| formula | space group | system | theory | energy to exchange two nearby atoms [eV] |
|---|---|---|---|---|
| H<sub>2</sub>Cu(NO<sub>3</sub>)<sub>4</sub> | P-1, #2 | hydrogen–copper anti-site defect pair, charge: 0 | ML-r²SCAN | 1.63 |
| Mg<sub>4</sub>GeO<sub>6</sub> | R-3c, #167 | germanium–magnesium anti-site defect pair, charge: 0 | ML-r²SCAN | 2.23 |
| intermetallic NbAl<sub>3</sub> | I4/mmm, #139 | aluminum–niobium anti-site defect pair, charge: 0 | ML-r²SCAN | 3.88 |
| GaLa<sub>3</sub>O<sub>6</sub> (gallium lanthanum oxide) | P-1, #2 | lanthanum–gallium anti-site defect pair, charge: 0 | ML-r²SCAN | 2.23 |